These calculated values have been blurred a little, so none is exact.

For a system consisting of Te_As at the In₀.₂₅Ga₀.₇₅As/GaAs(001) interface (2D concentration of 1.56×10¹⁴ atoms per cm²), the approximate HSE06 segregation energy E_seg from the In₀.₂₅Ga₀.₇₅As interior is about 0.1 eV.
Method: approximate r2SCAN; property: segregation energy E_seg from the Al₀.₂₅Ga₀.₇₅N interior; structure: Be substituting for Al or Ga at the Al₀.₂₅Ga₀.₇₅N/GaN(0001) interface (2D concentration of 2.85×10¹⁴ atoms per cm²); value: -0.1 eV.
Checked the approximate HSE06 segregation energy E_seg from the Al₀.₂₅Ga₀.₇₅As interior for Bi_As at the Al₀.₂₅Ga₀.₇₅As/GaAs(001) interface (2D concentration of 1.56×10¹⁴ atoms per cm²) and got about -0.1 eV.
Density functional theory with approximate HSE06 puts the segregation energy E_seg from the Si₀.₅Ge₀.₅ interior for interstitial Br at the Si₀.₅Ge₀.₅/Ge(001) interface (2D concentration of 1.55×10¹⁴ atoms per cm²) (remark: the alloy is an ordered stand-in) at about -0.11 eV.
Applied to O substituting for As or P at the In₀.₅Ga₀.₅As/InP(001) interface (2D concentration of 0.72×10¹⁴ atoms per cm²), approximate r2SCAN gives the segregation energy E_seg from the InP interior as about -0.04 eV.
In the approximate HSE06 description of Al replacing Ge or Si at the interface between Ge and the Si(111) substrate (2D concentration of 1.95×10¹⁴ atoms per cm²), the energy change on moving the impurity from bulk germanium to the interface is 0.0 eV.
As for S replacing Ge or Si at the interface between Ge and the Si(001) substrate (2D concentration of 1.69×10¹⁴ atoms per cm²), the energy change on moving the impurity from bulk silicon to the interface with approximate HSE06 comes out at 0.1 eV.
With exchange and correlation described by approximate r2SCAN, the segregation energy E_seg from the In₀.₅Ga₀.₅As interior for Se in place of As at the interface of In0.5Al0.5As on In0.5Ga0.5As(001) (0.72×10¹⁴ per cm²) is 0.1 eV.
Note on B in place of Si at the interface of GaP on Si(001) (0.84×10¹⁴ per cm²): energy change on moving the impurity from bulk silicon to the interface with approximate r2SCAN is about -0.35 eV.
